Surrogate-model predictions (not calculations).

Compound, Theory, Remark, Conduction band offset (barrier for electrons) [eV]
amorphous TixHf1−xSe2 (x = 0.9)/GaN, ML-r²SCAN with hybrid band edges, a learned potential made the glass; this method failed a lab check, 0.66
amorphous Al0.9Si0.1O0.94N0.4/Si, ML-r²SCAN with hybrid band edges, a learned potential made the glass; this method failed a lab check, 1.29